Machine-learning estimates, not calculations

θ-alumina (C2/m), diffusion of the Cl_O-V_O complex, singly negative
functional: ML-predicted DFT (r2SCAN)
migration barrier: 4.56 eV

ZnS (F-43m), Sn migration by the interstitial mechanism, zinc-blende, charge 0
functional: ML-DFT (r2SCAN)
migration barrier: 0.81 eV

zircon-type hafnium silicate (I41/amd), Ta interstitial migration, triply positive
functional: surrogate DFT (r2SCAN)
migration barrier: 0.63 eV

CaF2 (Fm-3m), Mo migration by the interstitial mechanism, fluorite-type, charge +2
functional: ML-DFT (r2SCAN)
migration barrier: 1.81 eV

rutile titanium dioxide (P42/mnm), Mo interstitial migration, net charge +4
functional: ML-estimated DFT (r2SCAN)
migration barrier: 1.57 eV

polar orthorhombic hafnium oxide (Pca21), Ru interstitial migration, net charge +4
functional: estimated hybrid DFT (HSE06)
migration barrier: 3.25 eV

GaN (gallium nitride), B interstitial migration, singly negative
functional: surrogate DFT (r2SCAN)
migration barrier: 1.82 eV

β-gallium oxide (C2/m), Re interstitial migration, triply positive
functional: ML-estimated hybrid DFT (HSE06)
migration barrier: 1.42 eV

SiC (P63mc), Nb migration by the vacancy mechanism, 4H, on Si's site, paired with a vacancy of Si, charge -2
functional: surrogate hybrid DFT (HSE06)
migration barrier: 3.5 eV

C (Fd-3m), Zr migration by the vacancy mechanism, diamond-cubic, on C's site, paired with a vacancy of C, charge -1
functional: ML-predicted DFT (r2SCAN)
migration barrier: 8.69 eV

HfZrO4 (Pc), Cu migration by the interstitial mechanism, ordered ferroelectric, charge 0
functional: ML-DFT (r2SCAN)
migration barrier: 1.02 eV

bixbyite scandium oxide (Ia-3), F interstitial migration, singly negative
functional: estimated hybrid DFT (HSE06)
migration barrier: 1.39 eV

ZrO2 (P42/nmc), Sn migration by the interstitial mechanism, tetragonal, charge 0
functional: ML-DFT (r2SCAN)
migration barrier: 1.27 eV

TiN (titanium nitride), diffusion of the Cu_N-V_N complex
functional: surrogate DFT (r2SCAN)
migration barrier: 3.45 eV

β-silicon nitride (P63/m), Ti interstitial migration, triply positive
functional: ML-predicted hybrid DFT (HSE06)
migration barrier: 0.77 eV

La2O3 (P-3m1), Pd migration by the interstitial mechanism, hexagonal, charge +2
functional: surrogate DFT (r2SCAN)
migration barrier: 1.58 eV

NiSi2 (Fm-3m), Cl migration by the vacancy mechanism, fluorite-type, on Ni's site, paired with a vacancy of Ni
functional: ML-predicted DFT (r2SCAN)
migration barrier: 2.95 eV

AlN (aluminum nitride), I interstitial migration, triply positive
functional: estimated DFT (r2SCAN)
migration barrier: 2 eV

bixbyite indium oxide (Ia-3), Br interstitial migration, triply positive
functional: surrogate DFT (r2SCAN)
migration barrier: 1.45 eV

CdTe (cadmium telluride), Zr interstitial migration, net charge +4
functional: ML-DFT (r2SCAN)
migration barrier: 1.45 eV

ZnTe (zinc telluride), Sn interstitial migration, singly positive
functional: estimated DFT (r2SCAN)
migration barrier: 0.87 eV

ordered crystalline IGZO (P2/m), Ca interstitial migration, doubly positive
functional: ML-predicted DFT (r2SCAN)
migration barrier: 1.1 eV

SrTiO3 (I4/mcm), As migration by the interstitial mechanism, tetragonal, charge +1
functional: ML-estimated DFT (r2SCAN)
migration barrier: 1.06 eV

ordered zinc-blende Si0.5Ge0.5 (F-43m), B interstitial migration, net charge 0
functional: ML-DFT (r2SCAN)
migration barrier: 0.75 eV

SiO2 (P3221), I migration by the vacancy mechanism, α-quartz, on O's site, paired with a vacancy of O, charge +1
functional: ML-estimated DFT (r2SCAN)
migration barrier: 4.79 eV

Si (silicon), diffusion of the F_Si-V_Si complex, singly negative
functional: estimated DFT (r2SCAN)
migration barrier: 1.94 eV

orthorhombic nickel monosilicide (Pnma), diffusion of the Ti_Si-V_Si complex
functional: ML-predicted DFT (r2SCAN)
migration barrier: 1.75 eV

Y2O3 (Ia-3), Si migration by the interstitial mechanism, bixbyite, charge +2
functional: ML-estimated DFT (r2SCAN)
migration barrier: 1.76 eV

Ge (germanium), Cr interstitial migration, doubly positive
functional: estimated hybrid DFT (HSE06)
migration barrier: 0.57 eV

CoSi2 (Fm-3m), Bi migration by the vacancy mechanism, fluorite-type, on Co's site, paired with a vacancy of Co
functional: surrogate DFT (r2SCAN)
migration barrier: 3.02 eV

garnet YAG (Ia-3d), Pd interstitial migration, net charge 0
functional: ML-estimated DFT (r2SCAN)
migration barrier: 0.57 eV

wurtzite beryllium oxide (P63mc), N interstitial migration, triply positive
functional: ML-DFT (r2SCAN)
migration barrier: 1.94 eV